ML-DFT-r2SCAN gives orthorhombic VMo11 [Immm] an elastic constant (C66) of 106.8 GPa. ML-DFT-r2SCAN gives monoclinic BiY2Ni4Ga2 [C2/m] an elastic constant (C66) of 38.7 GPa. ML-DFT-r2SCAN gives Ca2La7ZrZn2Ni [P1] an elastic constant (C66) of 15.7 GPa. ML-DFT-r2SCAN gives tetragonal V2ZnCo [P4/mmm] an elastic constant (C66) of 89.9 GPa. ML-DFT-r2SCAN gives tetragonal LaNiAuAl2 [I-4m2] an elastic constant (C66) of 20.2 GPa. ML-r²SCAN+rVV10 gives Ge2MnSnTe2Se2 [C2] an elastic constant (C66) of 17.4 GPa. ML-DFT-r2SCAN gives orthorhombic Ti3Ir2TaGa2Al [Amm2] an elastic constant (C66) of 102.0 GPa. ML-DFT-r2SCAN predicts that orthorhombic ZrNiGe [Pnma] has an elastic constant (C66) of 110.5 GPa. ML-DFT-r2SCAN predicts that monoclinic Nb2NiGeSi [C2/m] has an elastic constant (C66) of 114.4 GPa. ML-DFT-r2SCAN predicts that TiNbAu2 [P4/mmm] has an elastic constant (C66) of 75.1 GPa. ML-r²SCAN+rVV10 predicts that monoclinic Ga2Te3 (digallium tritelluride) [Cc] has an elastic constant (C66) of 20.9 GPa. ML-r²SCAN+rVV10 gives monoclinic Ba2ZnSnTe4 [P2/m] an elastic constant (C66) of 19.5 GPa.